TaGa<sub>2</sub>Ba (P2<sub>1</sub>/m) was studied in ML-DFT (r2SCAN), where its reflectance at 633 nm equals 49 %. C14Rb13BrF4N2O (P-1) was studied in ML-r2SCAN+rVV10 shifted to the HSE06 gap, where its Abbe value equals 21. Ti<sub>2</sub>Mn<sub>3</sub>Li<sub>3</sub>O<sub>10</sub> (C2/m) was studied in ML-r2SCAN+U, where its energy by which FM order is favored over the best competing order equals -17 meV per magnetic atom. Within ML-DFT (r2SCAN), Y<sub>6</sub>BaSi<sub>2</sub> (P4/mmm) is found to have a CIELAB lightness L* of 74.